Surrogate-model predictions

Q: What does ML-estimated r²SCAN+rVV10 give for La₂O₂Te (101) (I4/mmm) with an InSe (0001) (P6₃/mmc) overlayer?
A: The work per unit area to separate the interface into two free surfaces is 0.38 J m⁻².

Q: What does ML-estimated r²SCAN+rVV10 give for ZrPtGe (100) (Pnma) with an YPt₂ (110) (Fd-3m) overlayer?
A: The work per unit area to separate the interface into two free surfaces is 3.98 J m⁻².

Task: estimate the ML-estimated r²SCAN+rVV10 result for AlSb (110) (F-43m) with a BaCeO₃ (010) (Pnma) overlayer.
Answer: work per unit area to separate the interface into two free surfaces 0.9 J m⁻²

Q: What does ML-estimated r²SCAN+rVV10 give for KCl (100) (Fm-3m) with a TiSi (210) (Pnma) overlayer (remark: this method failed a lab check: work of separation)?
A: The work per unit area to separate the interface into two free surfaces is 0.36 J m⁻².